A machine-learned model estimated all of the following values to approximate the stated functional; they are not calculations or measurements. Some random noise has been added.

Using ML-HSE, we find that the complex binding energy (energy cost of separating the pair) for neutral defects for the complex formed by an Au interstitial and a Ru interstitial (Auᵢ–Ruᵢ) in wurtzite beryllium monoxide is 3.0 eV.
What does ML-r2SCAN+rVV10 give for the relaxed separation work (lower of the values for leaving the impurity on the film or on the substrate) of Zn(0001) on AlF$_3$(01-12) with C at an areal density of 4.2 nm^-2 trapped beneath the film (remark: this method failed a lab check: a work of adhesion's change between two substrates)? 0.30 J m⁻².
With ML-HSE, the binding energy of the complex for neutral defects (energy cost of separating the pair) for the tin-indium pair ($\mathrm{Sn_{Si}}$–$\mathrm{In_{Si}}$) in zinc blende Si$_{0.5}$Ge$_{0.5}$ (compositionally ordered alloy) is 0.35 eV.
In the case of a vacant site bordered by two In in substitutional positions in diamond-cubic Ge (Fd-3m), the total binding energy (energy released on assembling the neutral cluster from isolated neutral defects) from ML-HSE is about 1.9 eV.
Within ML-HSE, the binding energy of the complex (neutral pair from neutral constituents, positive if bound) for a B dopant on a Si site complexed with a Bi dopant on a Zr site (BSi–BiZr) in zircon (ZrSiO4) comes to 4.2 eV.
In the ML-r²SCAN description of Ta at an interstitial site at an interface site in the WGe$_2$/Si(110) stack (remark: an idealized interface), the segregation energy per dopant atom is -1.6 eV.
If you need the binding energy E_b (neutral pair from neutral constituents, positive means attraction) for a pair made of Cu substituting for B and O substituting for N in h-boron nitride, ML-HSE gives about 5.44 eV.
With ML-HSE, the binding energy (energy cost of separating the pair) for neutral pair from neutral constituents for the complex formed by an O-site vacancy and interstitial Ni (V_O–Ni_i) in rutile titanium(IV) oxide is 0.5 eV.
The ML-HSE result for the sequential binding energy (energy with which the preformed neutral cluster holds one further neutral interstitial) of the defect in diamond-cubic Ge (Fd-3m, #227) made by adding an extra Pd atom between lattice sites to the ZnV complex is about 3.2 eV.
The ML-r²SCAN prediction for the separation energy per unit area (after relaxation, impurity kept on the side that minimizes the energy) of the Ru(0001)-on-MoO$_2$(-101) interface carrying 9.9 atoms/nm² of C (remark: not checked against measurements) is about 1.46 J m⁻².
ML-HSE | a dopant-vacancy complex of composition Bi3MgV in silicon (Si) | overall cluster binding energy (all species neutral, positive when more stable than the fully separated parts) | 7.38 eV
System: Ti$_2$N on SiGe(001) with a single W interstitial at the interface (remark: an idealized interface); functional: ML-r²SCAN; interface segregation energy (referenced to the dopant inside the semiconductor, negative if the best interface site attracts it): -3.1 eV.
Checked the ML-r²SCAN interface segregation energy (referenced to the dopant inside the semiconductor, negative if the best interface site attracts it) for C substituting for Ge located at the Ge(001)/ErSi (CrB type) boundary (remark: an idealized interface) and got -1.0 eV.
If you need the segregation energy (best interface site versus semiconductor bulk, negative values favour pile-up) for Sb on a host lattice site at the buried interface of a-Ga$_2$O$_3$-covered Si$_3$Ge(001) (remark: an idealized interface; a learned potential made the glass), ML-r²SCAN gives about -0.61 eV.
Question: For the Mg_Si substitutional defect at the Si(001) face beneath a layer of YNi (remark: an idealized interface), what is the dopant segregation energy (positive if the dopant prefers the semiconductor interior to every interface site) in ML-r²SCAN? Answer: -2.5 eV.
Using ML-r²SCAN, we find that the relaxed work of separation (cost per unit area of detaching the film, with the impurity on the more favourable face) for the Cu$_3$Au(111)/VB(101) boundary decorated with H at a coverage of 3/4 ML (remark: not checked against measurements) is about 1.31 J m⁻².
ML-HSE | interstitial B next to interstitial Cl in ZnTe (F-43m) | binding energy (positive if they attract) (between neutral defects) | about 3.10 eV
